Machine-learning estimates, not calculations

With ML-estimated r2SCAN+rVV10, we obtain for NbGa3 (101) (I4/mmm) grown on Pr2O2Te (101) (I4/mmm) (remark: this method failed a lab check: work of separation) an interfacial work of separation of 1.11 J/m^2.

With ML-estimated r2SCAN+rVV10, we obtain for FeRh (111) (Pm-3m) grown on SrMg (100) (Pm-3m) an interfacial work of separation of 3.17 J/m^2.

With ML-estimated r2SCAN+rVV10, we obtain for Ru2Si (001) (Pnma) grown on YSi2 (10-11) (P6/mmm) an interfacial work of separation of 3.68 J/m^2.

With ML-estimated r2SCAN+rVV10, we obtain for C2/m TaAs2(10-1) on Fm-3m Al(100) an interfacial work of separation of 1.48 J/m^2.

With ML-estimated r2SCAN+rVV10, we obtain for ZrMo2 (100) (Fd-3m) grown on PtSi (100) (Pnma) an interfacial work of separation of 4.3 J/m^2.

Calculations on Ag (111) (Fm-3m) grown on TlAgTe (001) (Pnma) with ML-estimated r2SCAN+rVV10 (remark: this method failed a lab check: work of separation) yield an interfacial work of separation of 1.14 J/m^2.

With ML-estimated r2SCAN+rVV10, we obtain for Pbca ZnSb(100) on Pnma SrCaGe(001) an interfacial work of separation of 1.05 J/m^2.

With ML-estimated r2SCAN+rVV10, we obtain for La2O2Se (01-11) (P-3m1) grown on HfZrO4 (101) (P-1) [baddeleyite (-101)] an interfacial work of separation of 1.47 J/m^2.

With ML-estimated r2SCAN+rVV10, we obtain for KI (110) (Fm-3m) grown on ScF3 (110) (Pm-3m) an interfacial work of separation of 0.58 J/m^2.

Calculations on YNi2 (111) (Fd-3m) grown on Pb (110) (Fm-3m) with ML-estimated r2SCAN+rVV10 yield an interfacial work of separation of 2.28 J/m^2.

With ML-estimated r2SCAN+rVV10, we obtain for Ag (111) (Fm-3m) grown on Ge4As2Te7 (0001) (R-3m) (remark: this method failed a lab check: work of separation) an interfacial work of separation of 0.8 J/m^2.

Calculations on Im-3m Na(110) on P-6m2 MoP(10-10) with ML-estimated r2SCAN+rVV10 yield an interfacial work of separation of 1.71 J/m^2.

Calculations on AlSb (110) (F-43m) grown on SrTa2O6 (001) (Pnma) with ML-estimated r2SCAN+rVV10 yield an interfacial work of separation of 0.64 J/m^2.

Calculations on R-3m SmSI(0001) on Pm-3m KMgH3(110) with ML-estimated r2SCAN+rVV10 yield an interfacial work of separation of 0.22 J/m^2.

With ML-estimated r2SCAN+rVV10, we obtain for ZnSe2 (110) (Pa-3) grown on CuCl (110) (F-43m) an interfacial work of separation of 0.62 J/m^2.

Calculations on YGa2 (0001) (P6/mmm) grown on V3Si (111) (Pm-3n) with ML-estimated r2SCAN+rVV10 yield an interfacial work of separation of 3.24 J/m^2.

With ML-estimated r2SCAN+rVV10, we obtain for Im-3m V(100) on Fm-3m Mg2Sn(111) (remark: this method failed a lab check: work of separation) an interfacial work of separation of 1.79 J/m^2.

Calculations on GaSb (100) (F-43m) grown on ZnGa2O4 (100) (Fd-3m) with ML-estimated r2SCAN+rVV10 yield an interfacial work of separation of 1.66 J/m^2.

Calculations on Ni3Se2 (10-11) (R32) grown on Pt (110) (Fm-3m) with ML-estimated r2SCAN+rVV10 yield an interfacial work of separation of 2.45 J/m^2.

Calculations on AlInAs2 (001) (P-4m2) [zincblende (100)] grown on AlGaAs2 (001) (P-4m2) [zincblende (100)] with ML-estimated r2SCAN+rVV10 yield an interfacial work of separation of 1.1 J/m^2.

With ML-estimated r2SCAN+rVV10, we obtain for BN (0001) (P63/mmc) grown on CaGe2O5 (100) (P-1) an interfacial work of separation of 0.35 J/m^2.

Calculations on the Ta (110)/rock salt-type NbN (001) interface with ML-estimated r2SCAN+rVV10 (remark: this method has passed no lab check, and failed one on pairs that react) yield an interfacial work of separation of 3.29 J/m^2.

Calculations on the La (111)/Ti-terminated 211 MAX-type Ti2AlC (0001) interface with ML-estimated r2SCAN+rVV10 (remark: this method has passed no lab check, and failed one on pairs that react) yield an interfacial work of separation of 2.77 J/m^2.

With ML-estimated r2SCAN+rVV10, we obtain for LaRh (001) (Cmcm) grown on WSi2 (110) (I4/mmm) an interfacial work of separation of 2.85 J/m^2.

With ML-estimated r2SCAN+rVV10, we obtain for P42/mnm Ti2N(110) on P63/mmc Ti3Al(10-10) an interfacial work of separation of 3.73 J/m^2.

Calculations on Nb2AlC (0001) (P63/mmc) grown on PbI2 (0001) (P63mc) with ML-estimated r2SCAN+rVV10 (remark: this method failed a lab check: work of separation) yield an interfacial work of separation of 1.09 J/m^2.

With ML-estimated r2SCAN+rVV10, we obtain for SnO (001) (P4/nmm) grown on Bi2O2Se (101) (I4/mmm) an interfacial work of separation of 0.33 J/m^2.

With ML-estimated r2SCAN+rVV10, we obtain for Ni3P (110) (I-4) grown on V8N (100) (P42/mnm) an interfacial work of separation of 4.59 J/m^2.

With ML-estimated r2SCAN+rVV10, we obtain for Sn (100) (I41/amd) grown on ZnCr2O4 (110) (Fd-3m) (remark: this method failed a lab check: work of separation) an interfacial work of separation of 1.19 J/m^2.

With ML-estimated r2SCAN+rVV10, we obtain for Ti (0001) (P63/mmc) grown on YSi2 (10-11) (P6/mmm) an interfacial work of separation of 3.44 J/m^2.

Calculations on P63/mmc V2AlC(0001) on Fm-3m SnF3(100) with ML-estimated r2SCAN+rVV10 (remark: this method failed a lab check: work of separation) yield an interfacial work of separation of 1.69 J/m^2.

With ML-estimated r2SCAN+rVV10, we obtain for PrPt2 (110) (Fd-3m) grown on Na2PtO2 (010) (Immm) (remark: this method failed a lab check: work of separation) an interfacial work of separation of 1.51 J/m^2.